A fitted model's guesses for possibly hypothetical materials (not calculations):

a-(SnO₂)₀.₆₂₁(Bi₂O₃)₀.₂₄₂(ZnO)₀.₁₃₇ by ML-DFT (r2SCAN) (remark: a learned potential made the glass) -> ε(0) 19.4
amorphous W27Te26P24Al23 oxide by ML-DFT (r2SCAN) (remark: a learned potential made the glass) -> ε(0) 9.4